Every entry in this file is a machine-learned estimate of what the listed functional would return, not a calculated or measured result. Some random noise has been added.

In ML-r2SCAN, the work of separation after relaxation associated with Bi(0001)/NbO(110) (niobium monoxide structure) with 8.5e14 B atoms per square centimetre between film and substrate (remark: not checked against measurements) is 0.85 J/m².
Estimated total binding energy (energy released on assembling the neutral cluster from isolated neutral defects) for a cluster of two Sn substituted next to a vacancy in germanium (ML-HSE06): 1.4 eV.
Result for the 1NN complex of one C atom in place of a host O atom with the Zr interstitial in bixbyite Y2O3, ML-HSE06 level, neutral complex binding energy: 5.99 eV.
Using ML-HSE06, we find that the defect-pair binding energy for the Ga-on-Si substitution paired with Cu at a site normally held by Ge at nearest-neighbour distance in SiGe (remark: all defects neutral) is 0.41 eV.
The neutral-pair binding energy for O substituting for Si next to Co occupying one Si site in SiGe, ordered as zinc blende (the real alloy is random), according to ML-HSE06, is 1.1 eV.
In the case of the RuAl(110)/WC-ended ζ-Fe2N-type W2C(110) boundary decorated with a sheet density of 1.3e15 Cl atoms per cm² (remark: not checked against measurements), the relaxed film-substrate work of separation from ML-r2SCAN is 1.6 J/m2.
As for the Cr(110)-on-TiO2(100) (rutile structure) interface carrying 12.3 S atoms per square nanometre (remark: this method failed a lab check: a work of adhesion's change between two substrates), the work of separation with ML-r2SCAN+rVV10 comes out at 0.3 J/m2.
According to ML-HSE06, the binding energy (energy released when two neutral defects form a neutral pair) for the nearest-neighbour pair of a single W atom replacing Ga and interstitial Au in zinc-blende GaSb equals 0.9 eV.
According to ML-r2SCAN, the relaxed interfacial work of separation for the Os(0001)/B-type pentoxide-type Nb2O5(111) interface after the addition of 2.0 S atoms per square nanometre (remark: not checked against measurements) equals about 0.1 J/m².
The ML-r2SCAN value of the segregation energy (minimum dopant energy over interface sites minus its energy within the semiconductor) for the Nb3Pt/Si(001) interface with substitutional Sb on the Si site (remark: an idealized interface) is -1.4 eV.
With the ML-r2SCAN+rVV10 functional, the interfacial work of separation (both surfaces relaxed, impurity retained by the one that binds it more strongly) for Al(111) bonded to Ti-ended aluminium diboride-type TiB2(0001) with O at a coverage of 1/3 ML in between (remark: this method has passed no lab check, and failed one on pairs that react) works out to about 2.52 J/m².
For an interstitial Cr atom at the junction of TiOs and Si(111) (remark: an idealized interface), the segregation energy per atom (most stable interface position minus a position inside the semiconductor) expected from ML-r2SCAN is -1.8 eV.
The short answer is that the ML-HSE06 association energy (energy released on pairing, with all species neutral) for a pair of adjacent defects in zinc-blende GaAs comprising the N-on-As substitution and one Br atom in place of a host As atom is 1.0 eV.
The defect-pair binding energy (all species neutral, positive for attraction) that ML-HSE06 assigns to the nearest-neighbour pair of substitutional C on the Ge site and Zn at a site normally held by Ge in SiGe, ordered as zinc blende (the real alloy is random) is 0.3 eV.
With ML-r2SCAN+rVV10, the relaxed separation energy per unit area for an interface holding F at a coverage of 0.81 ML between CuZn(110) and Mg-ended KMgF3(001) (cubic perovskite structure) (remark: this method failed a lab check: a work of adhesion's change between two substrates) is 0.45 J/m².
The association energy (energy released on pairing, with all species neutral) that ML-HSE06 assigns to a complex of an extra Cu atom between lattice sites and the Li-on-Ge substitution at nearest-neighbour separation in SiGe is 3.9 eV.
Turning to interstitial W in the interfacial region of Sr/Si(111) (remark: an idealized interface), the ML-r2SCAN segregation energy (dopant energy at the best interface site minus that inside the semiconductor) amounts to -0.6 eV.
